Values estimated by a neural network for possibly hypothetical materials (not first-principles results):

Compound; Space group; Method; Debye temperature [K]
Sr16Ca7Sc; Cmce; ML-DFT (r2SCAN); 155
tetragonal SnPt5Zn; P4/mmm, No. 123; ML-DFT (r2SCAN); 263
orthorhombic Ga3Ir2Ge2; Cmcm, No. 63; ML-DFT (r2SCAN); 310
C4H8BrCuOS; P21/c; ML-r²SCAN+rVV10; 285
monoclinic CaLiSc2; P21/m, No. 11; ML-DFT (r2SCAN); 310
trigonal La4GaNi4P2Pd4; P-3m1, No. 164; ML-DFT (r2SCAN); 254
cubic ScNiAuZn; F-43m, No. 216; ML-DFT (r2SCAN); 226
FeSbSe; Pmn21; ML-DFT (r2SCAN); 386
orthorhombic Al3O3N; Pnma, No. 62; ML-DFT (r2SCAN); 1006
orthorhombic Ti8Rh7Al15; Imm2, No. 44; ML-DFT (r2SCAN); 516
rhombohedral Co4Ge3As; R3, No. 146; ML-DFT (r2SCAN); 447
trigonal Sr3Ni2TiO9; P-3m1, No. 164; ML-DFT (r2SCAN); 637
orthorhombic Pa8V7S10; Cmmm, No. 65; ML-DFT (r2SCAN); 342
monoclinic Sr2CoBiO6; C2/m, No. 12; ML-r²SCAN+U; 384
YAl2Pd2; C2/m; ML-DFT (r2SCAN); 317
KAuCl4; P21/c; ML-r²SCAN+rVV10; 145
ZnSiSnSe4; P-42m; ML-r²SCAN+rVV10; 203
monoclinic Nb5Te2S2; C2/m, No. 12; ML-DFT (r2SCAN); 334
hexagonal Y3Si5; P-62c, No. 190; ML-DFT (r2SCAN); 483
cubic Y4AuGa12; Im-3m, No. 229; ML-DFT (r2SCAN); 325
tetragonal Sc7Ta3N2; I4/mmm, No. 139; ML-DFT (r2SCAN); 373
hexagonal Ba3In2Al5Sn; P-6m2, No. 187; ML-DFT (r2SCAN); 251
monoclinic Sr3ZnTeO6; P21, No. 4; ML-DFT (r2SCAN); 366
Sr2SiZn4Al3; P-4m2; ML-DFT (r2SCAN); 338
triclinic CoAlO3; P-1, No. 2; ML-r²SCAN+U; 830
orthorhombic Ti4NbVMo; Cmmm, No. 65; ML-DFT (r2SCAN); 324
monoclinic Nd4NbN5; C2/m, No. 12; ML-DFT (r2SCAN); 483
tetragonal Ta4NiIr; I422, No. 97; ML-DFT (r2SCAN); 300
orthorhombic Tl2In3I9Cl2; Ima2, No. 46; ML-r²SCAN+rVV10; 102
ScNbSn5Ir4; Pmma; ML-DFT (r2SCAN); 280
Ti10Ge3Sb3; P-62m; ML-DFT (r2SCAN); 359
monoclinic Y4BiSeS2; P2/m, No. 10; ML-DFT (r2SCAN); 318